BaSbF5 in Pbcm, #57, (011) surface, from the bulk band edges
functional: ML-HSE06
ionization energy: 7.46 eV

BaAl2O4 in Pnma, (201) surface, from the bulk band edges
functional: ML-r2SCAN
ionization energy: 5.45 eV